the fcc Al(110)/orthorhombic Bi2O2S(021) interface was studied in ML-r²SCAN+rVV10 with HSE06 band edges (remark: this method failed a lab check), where its E_c − E_F at the interface equals -0.63 eV.